- I4/m Ti5Se4(110) on Fd-3m C(100): ML-r2SCAN+rVV10 (remark: this method failed a lab check) work of separation 2.27 J/m²
- BaMgZn₃ [P4/mmm, tetragonal]: ML-r2SCAN meta-GGA estimated bandgap 0.00 eV
- Os(0001) on Nb2O5(100) (B-type pentoxide structure): ML-r2SCAN+rVV10 with HSE06 band edges Schottky barrier height for electrons 0.87 eV
- monolayer MoTe2 on Sc(10-10): ML-r2SCAN+rVV10 with HSE06 band edges (remark: this method failed a lab check) Schottky barrier height for electrons 0.76 eV
- crystalline MoAgC₂ in contact with a-Al₂O₃: ML-r2SCAN meta-GGA (remark: a learned potential made the glass) ideal work of separation with unrelaxed surfaces 1.23 J/m²
- AcAsS₄ in bilayer form: ML-r2SCAN+rVV10 (remark: this method failed a lab check) work of separation 0.266 J/m²
- amorphous Te57Co26Ti17 oxide: ML-r2SCAN+rVV10 (remark: a learned potential made the glass) elastic modulus 56 GPa
- InP0.375Sb0.625/In0.75Ga0.25Sb on CdS0.375Se0.625(001): ML-HSE06 + SOC (remark: this method failed a lab check) CBM of In₀.₇₅Ga₀.₂₅Sb relative to InP₀.₃₇₅Sb₀.₆₂₅ 0.24 eV